A fitted model's guesses for real and hypothetical materials (not simulated directly):

Calculations on the (110) face of orthorhombic Ni5ZnGa2 intermetallic (Cmmm, no. 65) with ML-r²SCAN yield a surface energy of 2.0 J/m². With ML-r2SCAN+rVV10, we obtain for the (0001) face of trigonal Li2Rh3Al intermetallic (P-3m1, no. 164) a surface energy of 2.0 J/m². Calculations on monoclinic KSi8As3 (001) (P21/m, no. 11) with ML-r²SCAN yield a surface energy of 0.3 J/m². Calculations on the (010) surface of Tb4Se3O3 (Pmc21) with ML-r2SCAN+D4 yield a surface energy of 0.9 J/m². Calculations on tetragonal Ta42Si2SbW6 (104) (I4/mmm, no. 139) with ML-r²SCAN yield a surface energy of 2.8 J/m². With ML-r2SCAN+rVV10, we obtain for the (100) face of orthorhombic NaSnBi2Au3 intermetallic (Pnma, no. 62) a surface energy of 0.6 J/m². With ML-r²SCAN, we obtain for the (010) face of orthorhombic LaCoGa3Ge (lanthanum cobalt gallium germanide) (Cmcm, no. 63) a surface energy of 1.0 J/m². With ML-r²SCAN, we obtain for the (311) face of cubic LuUOs4 intermetallic (F-43m, no. 216) a surface energy of 2.4 J/m². Calculations on the (311) surface of Y2ZrZn3C (Fd-3m) with ML-r2SCAN+rVV10 yield a surface energy of 1.8 J/m². With ML-r²SCAN, we obtain for the (111) face of tetragonal FrLi2As (francium lithium arsenide) (I41/amd, no. 141) a surface energy of 0.3 J/m². With ML-r²SCAN, we obtain for the (0001) face of trigonal V2O (vanadium oxide) (P-31m, no. 162) a surface energy of 2.0 J/m². With ML-r2SCAN+rVV10, we obtain for the (010) surface of Ru2InSb5 (Cmc21) a surface energy of 1.0 J/m². Calculations on the (10-13) face of trigonal BaTi8S16 (barium titanium sulfide) (P-3m1, no. 164) with ML-r2SCAN+rVV10 yield a surface energy of 0.5 J/m². With ML-r2SCAN+rVV10, we obtain for the (100) surface of Ru2LaSb (I4/mmm) a surface energy of 0.9 J/m². With ML-r²SCAN, we obtain for the (011) surface of Ho2GaSn2Pd2Pt2 (Pnma) a surface energy of 1.2 J/m². Calculations on the (010) face of orthorhombic ZrRuH3 (zirconium ruthenium hydride) (Cmcm, no. 63) with ML-r2SCAN+rVV10 yield a surface energy of 1.1 J/m².